A fitted model's guesses (not simulated directly).

crystal & space group & case & method & remark & result \\
\hline
crystalline Ti3HfC4 on amorphous HfO2 & - & - & ML-r²SCAN & a learned potential made the glass & work per unit area to separate the interface without relaxation 1.82 J/m² \\
In₂Ca₃Si₃O₁₂ & Ia3̄d & nickel-on-indium substitution (Ni_In) & ML-HSE06 & further charges may be stable & (1-/0) thermodynamic transition level above the valence band edge 1.51 eV \\
Y₄GeAsS₂ & P2/m & - & ML-r²SCAN & - & ωp 3.88 eV \\
PbSi₂S₆ & C2/c & - & ML-r²SCAN & without LO-TO splitting & maximum zone-center phonon frequency (no LO-TO splitting) 585 cm⁻¹ \\